In$_{3}$Sb$_{5}$O$_{12}$ in I-43m, cubic was studied in ML-r2SCAN, where its 44 component of the elastic stiffness tensor in Voigt notation equals 40.5 GPa. Within ML-r2SCAN, Ba2NiAs3 in Aem2 is found to have a 44 component of the elastic stiffness tensor in Voigt notation of 26.1 GPa. Within ML-r²SCAN+U, Rb$_{4}$MnF$_{6}$ (rubidium manganese fluoride) in R-3c, rhombohedral is found to have a 44 component of the elastic stiffness tensor in Voigt notation of 16.8 GPa. LaRhSb in P63/mmc was studied in ML-r²SCAN+rVV10, where its 44 component of the elastic stiffness tensor in Voigt notation equals 22.3 GPa. Within ML-r2SCAN, Sn2P2O7 in P-1 is found to have a 44 component of the elastic stiffness tensor in Voigt notation of 18.7 GPa. CaYAlPd3Au4 in Imm2 was studied in ML-r2SCAN, where its 44 component of the elastic stiffness tensor in Voigt notation equals 37.6 GPa. Within ML-r2SCAN, the Ce-Ni-In compound CeNi$_{3}$In$_{6}$ in Pmmn, orthorhombic is found to have a 44 component of the elastic stiffness tensor in Voigt notation of 44.2 GPa. Within ML-r2SCAN, Mo$_{2}$NiP$_{3}$ (molybdenum nickel phosphide) in C2/m, monoclinic is found to have a 44 component of the elastic stiffness tensor in Voigt notation of 128.9 GPa. the Mg-In-Al compound Mg$_{8}$InAl$_{2}$ in Imm2, orthorhombic was studied in ML-r2SCAN, where its 44 component of the elastic stiffness tensor in Voigt notation equals 20.8 GPa. Within ML-r2SCAN, Ba$_{2}$AsO$_{3}$N in Pnma, orthorhombic is found to have a 44 component of the elastic stiffness tensor in Voigt notation of 33.6 GPa. MgRh$_{3}$S$_{9}$ (magnesium rhodium sulfide) in C2/c, monoclinic was studied in ML-r2SCAN, where its 44 component of the elastic stiffness tensor in Voigt notation equals 51.5 GPa. Cs$_{2}$CuRhF$_{6}$ (cesium copper rhodium fluoride) in P2$_{1}$/c, monoclinic was studied in ML-r2SCAN, where its 44 component of the elastic stiffness tensor in Voigt notation equals 17.2 GPa. Within ML-r2SCAN, LaSi$_{2}$ (lanthanum disilicide) in C2/c, monoclinic is found to have a 44 component of the elastic stiffness tensor in Voigt notation of 51.1 GPa. Na$_{4}$SrCaMg$_{5}$O$_{12}$ in Pc, monoclinic was studied in ML-r2SCAN, where its 44 component of the elastic stiffness tensor in Voigt notation equals 60.7 GPa. Gd3TaSi18Ir6Ru16 in I4/mmm was studied in ML-r2SCAN, where its 44 component of the elastic stiffness tensor in Voigt notation equals 93.2 GPa. InAg$_{2}$V$_{2}$Se$_{8}$ (indium silver vanadium selenide) in P3c1, trigonal was studied in ML-r2SCAN, where its 44 component of the elastic stiffness tensor in Voigt notation equals 9.8 GPa.